Surrogate-model predictions

Within estimated r2SCAN+rVV10, a film of Fm-3m TiN(100) on R-3m Bi2Te2Se(0001) (remark: this method failed a lab check: work of separation) is found to have a work per unit area to separate the interface into two free surfaces of 0.6 J m⁻².